Predictions of a model fitted to DFT for possibly hypothetical materials:

crystal, method, remark, bond length (mean) [Å]
melt-quenched amorphous Si0.5Al0.36La0.14O1.15N0.4, ML-r2SCAN+rVV10, a learned potential made the glass, 1.920
melt-quenched amorphous Sr0.52La0.29Hf0.19O1.07N0.17, ML-r2SCAN+rVV10, a learned potential made the glass, 2.432
melt-quenched amorphous (Y2O3)0.347(Al2O3)0.266(HfO2)0.242(ZrO2)0.145, ML-r2SCAN+rVV10, a learned potential made the glass, 2.129
"melt-quenched amorphous Zr36Ca27N15H22 (at.%, density 1.845 g/cm³)", ML-r2SCAN+rVV10, a learned potential made the glass, 2.614
melt-quenched amorphous Ta13P87 (at.%), ML-DFT-r2SCAN, a learned potential made the glass, 2.394
melt-quenched amorphous (HfO2)0.8(Al2O3)0.143(ZrO2)0.057, ML-r2SCAN+rVV10, a learned potential made the glass, 2.052
amorphous Ag47As19S34, ML-r2SCAN+rVV10, a learned potential made the glass, 2.628
"melt-quenched amorphous Zr33N8H59 (at.%, density 2.336 g/cm³)", ML-r2SCAN+rVV10, a learned potential made the glass, 2.135
amorphous As42Sb11Te47, ML-r2SCAN+rVV10, a learned potential made the glass, 2.685
melt-quenched amorphous Si0.51Ca0.37Ti0.12O0.72N0.61, ML-r2SCAN+rVV10, a learned potential made the glass, 2.086
amorphous Al77Fe19P4 oxide, ML-r2SCAN+rVV10, a learned potential made the glass, 1.834
a-Fe47Al25B19C9 (at.%), ML-DFT-r2SCAN, a learned potential made the glass, 2.448